Estimated by a model fitted to DFT

With surrogate r2SCAN+rVV10, we obtain for monoclinic ZrS$_3$ (001) covered by orthorhombic BaCO$_3$ (101) a work of separation of 0.28 J/m².

Calculations on trigonal CaMg$_2$N$_2$ (0001) covered by rhombohedral Ba$_2$PCl (0001) with surrogate r2SCAN+rVV10 yield a work of separation of 0.27 J/m².

Calculations on P4/mmm CoPt(101) on P4/nmm SnO(001) with surrogate r2SCAN+rVV10 (remark: this method failed a lab check: work of separation) yield a work of separation of 1.77 J/m².

Calculations on tetragonal NbP (001) covered by cubic HfRu (110) with surrogate r2SCAN+rVV10 yield a work of separation of 4.24 J/m².

Calculations on Pnma CoB(210) on Amm2 BaTiO3(010) with surrogate r2SCAN+rVV10 (remark: this method failed a lab check: work of separation) yield a work of separation of 1.1 J/m².

With surrogate r2SCAN+rVV10, we obtain for monoclinic ScTaO$_4$ (110) covered by cubic InAs (110) a work of separation of 0.47 J/m².

With surrogate r2SCAN+rVV10, we obtain for hexagonal Re (10$\bar{1}$1) covered by tetragonal Pd$_4$Se (100) a work of separation of 5.14 J/m².

With surrogate r2SCAN+rVV10, we obtain for Ba(110) on TiAl-ended Ti3AlC(001) (antiperovskite structure) (remark: this method has passed no lab check, and failed one on pairs that react) a work of separation of 1.39 J/m².

With surrogate r2SCAN+rVV10, we obtain for a NiAl (110)/NiSi (011) stack (remark: this method has passed no lab check, and failed one on pairs that react) a work of separation of 2.96 J/m².

With surrogate r2SCAN+rVV10, we obtain for rhombohedral KErTe$_2$ (10$\bar{1}$4) covered by cubic SmRh (110) (remark: this method failed a lab check: work of separation) a work of separation of 1.15 J/m².

With surrogate r2SCAN+rVV10, we obtain for rhombohedral Ni$_3$S$_2$ (10$\bar{1}$1) covered by orthorhombic YGe (010) a work of separation of 2.01 J/m².

With surrogate r2SCAN+rVV10, we obtain for cubic TlCl (110) covered by cubic TiIr$_3$ (110) (remark: this method failed a lab check: work of separation) a work of separation of 1.69 J/m².

Calculations on cubic Ge (111) covered by cubic NdZn (111) with surrogate r2SCAN+rVV10 (remark: this method failed a lab check: work of separation) yield a work of separation of 2.35 J/m².

With surrogate r2SCAN+rVV10, we obtain for orthorhombic La$_2$TiO$_5$ (001) covered by cubic YPd$_3$ (110) (remark: this method failed a lab check: work of separation) a work of separation of 2.12 J/m².

With surrogate r2SCAN+rVV10, we obtain for hexagonal Lu (0001) covered by cubic Po (100) a work of separation of 2.43 J/m².

With surrogate r2SCAN+rVV10, we obtain for monoclinic Pd$_7$Se$_2$ (100) covered by rhombohedral Y$_2$C (0001) a work of separation of 3.36 J/m².

With surrogate r2SCAN+rVV10, we obtain for hexagonal MoTe$_2$ (0001) covered by hexagonal YSi$_2$ (10$\bar{1}$1) (remark: this method failed a lab check: work of separation) a work of separation of 0.42 J/m².

Calculations on hexagonal LaSeF (0001) covered by tetragonal CuAl$_2$ (110) with surrogate r2SCAN+rVV10 (remark: this method failed a lab check: work of separation) yield a work of separation of 1.12 J/m².

Calculations on a Ni (001)/Ti-terminated Ti$_2$AlC (0001) stack with surrogate r2SCAN+rVV10 (remark: this method has passed no lab check, and failed one on pairs that react) yield a work of separation of 5.3 J/m².

With surrogate r2SCAN+rVV10, we obtain for cubic ScSb (100) covered by tetragonal CoGa$_3$ (001) a work of separation of 1.67 J/m².

Calculations on rhombohedral RbDyO$_2$ (10$\bar{1}$4) covered by cubic Rh (110) with surrogate r2SCAN+rVV10 (remark: this method failed a lab check: work of separation) yield a work of separation of 1.56 J/m².

Calculations on trigonal Ba$_5$Nb$_4$O$_{15}$ (0001) covered by hexagonal Pt$_2$B (10$\bar{1}$0) with surrogate r2SCAN+rVV10 (remark: this method failed a lab check: work of separation) yield a work of separation of 1.16 J/m².

With surrogate r2SCAN+rVV10, we obtain for cubic LiZnN (100) covered by cubic V$_3$Sb (100) (remark: this method failed a lab check: work of separation) a work of separation of 2.92 J/m².

With surrogate r2SCAN+rVV10, we obtain for Fm-3m CoSi2(110) on P63/mcm Ti5Si3(10-10) a work of separation of 4.45 J/m².